Estimates for ideal, clean interfaces

Formula & Method & Remark & Work of separation [J/m²] \\
\hline
YbHg(100) [Pm-3m] grown on Nb5B6(010) [Cmmm] & ML-predicted r2SCAN+rVV10 & - & 2.87 \\
Pm-3m CuAu3(100) on Cmcm Pd3Te2(110) & ML-predicted r2SCAN+rVV10 & - & 2.2 \\
IrO2(110) [P42/mnm] grown on Cu2MgSiS4(110) [Pmn21] & ML-predicted r2SCAN+rVV10 & this method failed a lab check: work of separation & 1.2 \\
WN(0001) [P-6m2] grown on Bi2Ir2O7(100) [Fd-3m] & ML-predicted r2SCAN+rVV10 & - & 2.72 \\